# A fitted model's guesses

Within ML-HSE06, on the structure from r²SCAN+U, LaGd₂CuO₆ [P1̄, No. 2] is found to have an optical dielectric constant of 4.8.

Within ML-DFT-HSE06, Ba2ZnSbP [Cmc21] is found to have an optical dielectric constant of 9.

Ra₆S₅Se [C2/m, No. 12] was studied in ML-r²SCAN and r²SCAN+rVV10, where its optical dielectric constant equals 4.4.

Within ML-DFT-HSE06, CoFeSc2AlO7 [P63mc] is found to have an optical dielectric constant of 4.1.